{"formula": "NiV3O7", "sg": "Pnma", "xc": "ML-r2SCAN+U", "average sound speed v_avg [km/s]": 4.33}
{"formula": "tetragonal TiPd₁₂Sn₃", "sg": "P4/mmm, tetragonal", "xc": "ML-r2SCAN", "average sound speed v_avg [km/s]": 2.75}
{"formula": "rhombohedral Ni₃Cu₂", "sg": "R3̄m, rhombohedral", "xc": "ML-r2SCAN", "average sound speed v_avg [km/s]": 3.33}
{"formula": "Cr3Fe5Pt", "sg": "R3", "xc": "ML-r2SCAN", "average sound speed v_avg [km/s]": 3.34}